compound; space group; functional; effective mass of holes [m0]
Sr3Al3SbO10; P-1; ML-r2SCAN; 6.9
Na2CdTe2; Cmc2_1; ML-r2SCAN+rVV10; 0.84
BiGdO3; R-3; ML-r2SCAN+rVV10; 2.47
La2HfV6ZnO13; P21/c; ML-r2SCAN; 10.9
Zn(N3)2 (zinc azide); P2_1/c; ML-r2SCAN+rVV10; 4.2
Tl2ThTe3; C2/c; ML-r2SCAN+rVV10; 0.41
Tl3SrHgTa3O14; R-3m; ML-r2SCAN+rVV10; 2.30
Sr2BaSb2; P-3m1; ML-r2SCAN+rVV10; 0.64
Tb3In2BiSe9; P-43m; ML-r2SCAN+rVV10; 1.16
Sr2IO5; C2; ML-r2SCAN; 8.0
KFe2PtBr8; Cm; ML-r2SCAN+U+rVV10; 8.0
YSc7Al16Ga8O48; Imm2; ML-r2SCAN; 4.8
PBrO4; C2/c; ML-r2SCAN; 3.3
Hf2SnF11; Ibam; ML-r2SCAN; 9.4
Ba2InGaSe5; Cmc2_1; ML-r2SCAN+rVV10; 1.31
CsRb2In9Br24; P4/mnc; ML-r2SCAN+rVV10; 3.10
BeSiS3; C222; ML-r2SCAN+rVV10; 1.00
Bi2Sn2Se5; P-3m1; ML-r2SCAN+rVV10; 0.33
Zn4In2As3I5; Cmm2; ML-r2SCAN+rVV10; 0.54
BiIrO3; Pnma; ML-r2SCAN+rVV10; 1.24
C4H8ClNO2S; P2_1/c; ML-r2SCAN+rVV10; 8.6
Cs2Ag4Be2O5; P4_2/mnm; ML-r2SCAN; 3.01
Y4ZrO8; Pnma; ML-r2SCAN; 2.48
Co11Fe(PO4)12; Pm; ML-r2SCAN+U; 7.5